Estimates, from a fitted model

Columns: ML-estimated modulus of rigidity [GPa]; ML-estimated formation energy [eV/atom]; ML-estimated volume per atom [Å³ per atom]
hexagonal Cd0.01Mn0.99Br2 (No. 194) is 10 -1.2 27
P4C is 18 0.15 18.7
Pd2Ni2Tb is 55 -0.51 15.7
CdInAgSe3 is 14 -0.55 28
EuTeF is 22 -2.7 23
CCa0.98O3Sr0.02 is 34 -2.5 11.9
Y6Ge5 is 41 -1.0 24
Tm0.94P0.06 is 28 -0.26 29
Sc3AlC2 is 80 -0.73 15.4
Ti0.99Sn0.01Co is 57 -0.44 13.4
Sc5SiB2 is 64 -0.68 17.5
rhombohedral Zr2SiSb2Ru (No. 160) is 77 -0.8 19.2
EuGaNi4 is 51 -0.39 14.4
TiBeH6 is 38 -0.05 6.8
Er5Sc3Pt16P12 is 54 -1.1 16.1
CaCu(CO3)2 is 37 -1.9 10.8
Cd0.68Ca0.32O is 54 -2.0 13.3
TiNi2ZnPd2 is 64 -0.47 13.5
Ba0.0012Cd0.9988CO3 is 35 -1.6 11.4
Pr2CuRuO6 is 53 -2.4 12.2
SiCO4 is 24 -2.3 13.5
TaTiV is 40 -0.03 16.7
Li3FeO3 is 50 -2.0 9.6
KNbV2O8 is 25 -2.5 15.3